# Values estimated by a neural network for known or invented materials (not calculations)

When DyMgSrTe3 (Pnma, #62) is calculated with ML-r²SCAN+rVV10, the E_form is -1.48 eV atom⁻¹.
When Hf3Pd4In2 (Cm) is calculated with ML-r²SCAN, the E_form is -0.66 eV atom⁻¹.
When RaSr5Hf4SnO20 (P21/c) is calculated with ML-r²SCAN, the E_form is -2.97 eV atom⁻¹.
We ran ML-r²SCAN on ILaO6Sr (P312, #149) and found that its E_form is -2.08 eV atom⁻¹.